Output of a DFT surrogate (not first-principles results):

| compound | space group | method | refractive index at 589 nm |
|---|---|---|---|
| YMnSi₂S₆ | P1̄ | ML-r²SCAN shifted to the HSE06 gap | 2.72 |
| B₈H₂₃I₂N₃V | Cc | ML-r²SCAN+rVV10 shifted to the HSE06 gap | 1.70 |
| Ca2Ag2NpS5 | C2/m | ML-r²SCAN shifted to the HSE06 gap | 2.68 |
| Zr3Pa5Ti2O20 | P1 | ML-r²SCAN+U shifted to the HSE06 gap | 2.16 |
| Mg₂VO₄Cl | P1̄ | ML-r²SCAN shifted to the HSE06 gap | 1.90 |
| CsK₃Cu₂H₄F₂ | P2₁/c | ML-r²SCAN shifted to the HSE06 gap | 1.78 |
| VFe₃Mo₃AsO₁₇ | P2₁ | ML-r²SCAN+U shifted to the HSE06 gap | 2.26 |
| SrB2(P2O7)2 | P-1 | ML-r²SCAN shifted to the HSE06 gap | 1.59 |